Machine-learning estimates, not calculations

- Pm-3m LaAlO3(100) on Fm-3m Ar(100): ML-predicted r2SCAN+rVV10 work of separation 0.2 J/m²
- film of FeSi(100) [P2_13] on ScNiBi(100) [F-43m]: ML-predicted r2SCAN+rVV10 work of separation 2.8 J/m²
- film of CoSn2(101) [I4/mcm] on LiNbO2(0001) [P6_3/mmc]: ML-predicted r2SCAN+rVV10 (remark: this method failed a lab check: work of separation) work of separation 0.9 J/m²
- film of Ta2AlC(0001) [P6_3/mmc] on BeO(0001)A [P6_3mc]: ML-predicted r2SCAN+rVV10 (remark: this method failed a lab check: work of separation) work of separation 3.1 J/m²
- P63/mmc RhTe(10-10) on P4/mcc NbTe4(100): ML-predicted r2SCAN+rVV10 work of separation 0.4 J/m²
- Fm-3m Pt(100) on Fm-3m Ir(110): ML-predicted r2SCAN+rVV10 work of separation 4.8 J/m²
- film of TiB(001) [Pnma] on TiB2(10-11) [P6/mmm]: ML-predicted r2SCAN+rVV10 work of separation 3.8 J/m²
- film of TaS3(10-2) [P2_1/m] on Hf2Si(101) [I4/mcm]: ML-predicted r2SCAN+rVV10 work of separation 2.3 J/m²
- film of Ta2N(10-10) [P-31m] on AsS2(100) [P2_1]: ML-predicted r2SCAN+rVV10 (remark: this method failed a lab check: work of separation) work of separation 3.1 J/m²
- F-43m BAs(100) on R-3m KLaTe2(10-14): ML-predicted r2SCAN+rVV10 work of separation 0.8 J/m²
- film of Zr5Si3(0001) [P6_3/mcm] on Si3N4(0001) [P6_3/m]: ML-predicted r2SCAN+rVV10 (remark: this method failed a lab check: work of separation) work of separation 4 J/m²
- Cmcm SrSn(111) on I41md TaP(103): ML-predicted r2SCAN+rVV10 work of separation 1.5 J/m²